Approximate values from a learned model (not simulated directly):

When Lu5Si3/aluminum nitride (10-10) is calculated with ML-r²SCAN, the interfacial energy is 1.60 J/m^2.
When ErGa3/silicon(110) is calculated with ML-r²SCAN, the interfacial energy is 0.70 J/m^2.
When europium disilicide/diamond(110) is calculated with ML-r²SCAN, the interfacial energy is 3.80 J/m^2.
When scandium monogermanide/silicon(111) is calculated with ML-r²SCAN, the interfacial energy is 0.51 J/m^2.